Crystal	System	Method	Remark	Result
wurtz-stannite CdAg$_{2}$SiS$_{4}$	C interstitial ($\mathrm{C_{i}}$)	an ML model of the study of a defect (r2SCAN, against HSE06's band edges)	further charges may be stable	defect formation energy at mid-gap under the most favorable growth conditions 3.55 eV
Sr$_{2}$Ta$_{2}$O$_{7}$(010) [Cmcm]/BaTiF$_{6}$(01$\bar{1}$2) [R$\bar{3}$m]	-	ML-r2SCAN+rVV10	this method failed a lab check	W$_{sep}$ 0.64 J/m2